Within ML-r2SCAN+U+rVV10, hexagonal NaZr2Ti3Cl12 (sodium zirconium titanium chloride) (space group P63/m) is found to have an electron band mass of 10.2 mₑ.